Compound  Symmetry  Functional  ΔEf [eV/atom]
Mn2MoO5  C2/c  ML-DFT-r2SCAN  -2.06